According to ML-r2SCAN+rVV10, monoclinic NbRb$_{3}$CsH$_{2}$S$_{5}$ (Pm, No. 6) has an average electron effective mass of 3.0 m_e.

At the ML-r2SCAN+rVV10 with HSE06 band edges level, a tetragonal SnO (001)/tetragonal ZnSnAs$_{2}$ (110) heterostructure, lattice match 2 shows a valence band offset ΔE$_{v}$ (positive if lower in ZnSnAs$_{2}$) of 0.18 eV.

According to ML-DFT-r2SCAN, triclinic Hf$_{10}$Mg$_{4}$O$_{23}$F$_{2}$ (P1, No. 1) has a G of 83 GPa.

According to ML-DFT-r2SCAN, C and Pt on each other's sites in PtC (P21/m) (charge: 0) has an energy cost of swapping two nearby atoms of 5.02 eV.

At the ML-DFT-r2SCAN level, the (0001) surface of Ce2Po3 (R-3m) shows a surface energy of 0.03 J/m^2.

According to ML-RPBE, a (131)-oriented surface of orthorhombic GaHf (Cmcm, No. 63) has a DFT (RPBE) adsorption energy for H* of -0.58 eV.

At the ML-DFT-r2SCAN level, orthorhombic AgZnCsSe$_{2}$ (Cccm, No. 66) (temperature: 300) shows a mean κ$_{lat}$ at room temperature with no phonon–isotope scattering (r2SCAN phonon BTE) of 0.62 W/mK.

At the ML-DFT-HSE06 level, the (02-21) surface of BaZn(CO3)2 (R3) (from the bulk band edges) shows a valence band maximum below the vacuum level of 7.08 eV.